Surrogate-model predictions

Li(100)/AlSb(110) | ML-estimated r2SCAN+rVV10 (remark: this method failed a lab check: work of separation) | interfacial work of separation: 1.46 J m⁻²
ZrRh3(110)/TaN(10-11) (P-6m2) | ML-estimated r2SCAN+rVV10 | interfacial work of separation: 5.01 J m⁻²